Estimated by a model fitted to DFT

{"compound": "β-Ga2O3", "system": "C at a site normally held by O and an empty Ga lattice site side by side", "method": "estimated HSE06", "energy gain upon C_O(+4) + v_Ga(0) → C_O–v_Ga(+4) [eV]": 7.1}
{"compound": "In0.5Ga0.5As, with In and Ga in alternate (001) planes (the real alloy is mostly random)", "system": "C on Ga's site next to Lu on In's site", "method": "surrogate HSE06", "binding energy (attraction positive) for C_Ga(+1) + Lu_In(0) → C_Ga–Lu_In(+1) [eV]": 0.14}
{"compound": "2H-MoS2", "system": "Re at a site normally held by Mo and the Ga-on-S substitution side by side", "method": "ML-predicted HSE06", "binding energy, neutral complex from neutral partners [eV]": 1.19}
{"compound": "wurtzite AlN", "system": "P in place of one N atom beside substitutional La on the Al sublattice", "method": "ML-predicted HSE06", "binding energy (positive if they attract) (La_Al(0) + P_N(+2) → La_Al–P_N(+2)) [eV]": 1.03}
{"compound": "zircon, ZrSiO4", "system": "first-neighbour pair formed by an extra Co atom between lattice sites and Fe at a site normally held by Zr", "method": "ML-estimated HSE06", "fixed-charge binding energy for Fe_Zr(0) + Co_i(+2) → Fe_Zr–Co_i(+2) [eV]": 1.31}
{"compound": "hexagonal La2O3", "system": "complex of As on the La sublattice and Ga on the La sublattice at nearest-neighbour separation", "method": "ML-HSE06", "binding energy (attraction positive) for As_La(-2) + Ga_La(-2) → As_La–Ga_La(-4) [eV]": 0.36}
{"compound": "ZnSe", "system": "Ru_int, q = +1, zinc-blende", "method": "ML-HSE06", "long-range migration barrier [eV]": 0.82}
{"compound": "monoclinic ZrO2", "system": "single Ta atom replacing Zr in the first coordination shell of the Zr interstitial", "method": "surrogate HSE06", "remark": "shallow levels aren't counted", "transition level above valence band (+1/0) [eV]": 4.41}
{"compound": "diamond cubic Si", "space_group": "Fd-3m", "system": "Ge on the Si site next to a Mn atom at an interstitial site", "method": "estimated HSE06", "remark": "shallow levels aren't counted", "ε(+1/0) referenced to the valence band edge [eV]": 1}
{"compound": "Y2O3", "space_group": "Ia-3", "system": "As_Y with a neighbouring V_Y, q = -1, bixbyite", "method": "estimated HSE06", "migration barrier [eV]": 2.8}
{"compound": "BN", "space_group": "F-43m", "system": "hafnium on the boron site paired with a V_B vacancy", "method": "ML-estimated HSE06", "binding energy evaluated at the conduction band's bottom [eV]": 2.5}
{"compound": "wurtzite GaN", "space_group": "P63mc", "system": "C-on-Ga substitution adjacent to Te substituting for N", "method": "ML-HSE06", "binding energy (attraction positive) for C_Ga(+1) + Te_N(+1) → C_Ga–Te_N(+2) [eV]": 1.06}
{"compound": "HfZrO4", "space_group": "Pc", "system": "complex of substitutional cadmium on the zirconium sublattice and silicon at a hafnium site, an ordered alloy", "method": "ML-predicted HSE06", "remark": "shallow levels aren't counted", "(-2/-4) level measured from the valence band maximum [eV]": 5.3}
{"compound": "theta-Al2O3", "system": "Y on the Al sublattice next to N substituting for O", "method": "ML-estimated HSE06", "remark": "shallow levels aren't counted", "distance of the 0/-1 level below the conduction band [eV]": 3.84}
{"compound": "HfO2", "space_group": "P21/c", "system": "interstitial In with charge +3, monoclinic", "method": "estimated r2SCAN", "migration barrier [eV]": 2.37}
{"compound": "crystalline InGaZnO4, with Ga and Zn ordered in rows", "system": "O substituting for Zn beside Fe replacing a Ga atom", "method": "surrogate HSE06", "binding energy (positive if they attract) (Fermi level at mid-gap) [eV]": 0.37}
{"compound": "quartz (SiO2)", "space_group": "P3221", "system": "complex of a vacancy on the oxygen site and interstitial copper", "method": "surrogate HSE06", "stabilization energy of the pair in v_O(+2) + Cu_i(+2) → v_O–Cu_i(+4) [eV]": -2.41}
{"compound": "CaF2", "space_group": "Fm-3m", "system": "Si on interstitial sites in the 0 charge state, fluorite-type", "method": "estimated r2SCAN", "hopping barrier for long-range diffusion [eV]": 0.81}
{"compound": "β-Si3N4", "system": "Zn-on-Si substitution and substitutional P on the Si site side by side", "method": "estimated HSE06", "remark": "shallow levels aren't counted", "ε(-1/-3) − E_V [eV]": 5}
{"compound": "B1 MgO", "system": "B_Mg-Te_O pair", "method": "estimated HSE06", "binding energy (attraction positive) for B_Mg(+1) + Te_O(+2) → B_Mg–Te_O(+3) [eV]": 1.57}
{"compound": "bixbyite In2O3", "space_group": "Ia-3", "system": "complex of selenium replacing an oxygen atom and titanium in place of one indium atom", "method": "ML-HSE06", "remark": "shallow levels aren't counted", "transition level above valence band (+5/+3) [eV]": 0.53}
{"compound": "zinc-blende GaAs", "system": "Lu_Ga-Re_Ga pair", "method": "ML-estimated HSE06", "remark": "shallow levels aren't counted", "+1/0 thermodynamic level (from VBM) [eV]": 0.64}
{"compound": "Si2N2O", "space_group": "Cmc21", "system": "vanadium migration by the interstitial mechanism, orthorhombic, charge +1", "method": "ML-predicted DFT (r2SCAN)", "migration barrier [eV]": 0.48}
{"compound": "anatase (TiO2)", "system": "Fe_Ti-C_i complex", "method": "surrogate HSE06", "remark": "shallow levels aren't counted", "ε(+4/+3) measured down from the conduction band edge [eV]": 2.56}